Formula	Symmetry	Theory	Static dielectric constant
Cd4OF11	P1	ML-r²SCAN+U and HSE06	7.6
Li2V2P6O18·14H2O	P1	ML-r²SCAN+U, with HSE06's ε∞	5.27
barium lanthanum niobium oxide BaLaNbO5	P2_1/c	ML-r²SCAN	29.2
CdIn4P4S	R3m	ML-r²SCAN and r²SCAN+rVV10	11.8
CdCN3H6Br3	C2/c	ML-r²SCAN	6.30
Zn3SnI3Br9	P-1	ML-r²SCANh	6.8
BaCa3Al8B8O28	P1	ML-r²SCANh	6.8
rubidium tungsten oxide Rb2W2O7	P2_1/c	ML-r²SCAN	15.2